Surrogate-model predictions

ML-predicted hybrid DFT (HSE06) predicts that a carbon interstitial defect paired with a fluorine substitutional on oxygen in cubic yttria (remark: shallow levels aren't counted) has a (2+/1+) charge transition level above the VBM of 2.45 eV.
estimated hybrid DFT (HSE06) gives an yttrium substitutional on silicon paired with a boron substitutional on silicon in alpha-quartz silicon dioxide (remark: shallow levels aren't counted) a (0/1-) charge transition level above the VBM of 2.24 eV.
ML-hybrid DFT (HSE06) gives a chromium interstitial defect paired with an indium substitutional on hafnium in baddeleyite-type hafnia (remark: shallow levels aren't counted) a (3+/2+) charge transition level above the VBM of 1.36 eV.
ML-predicted hybrid DFT (HSE06) predicts that a fluorine interstitial defect paired with a chlorine substitutional on oxygen in cubic MgO (magnesia) (space group Fm-3m, no. 225) (remark: shallow levels aren't counted) has a (1+/0) charge transition level above the VBM of 0.68 eV.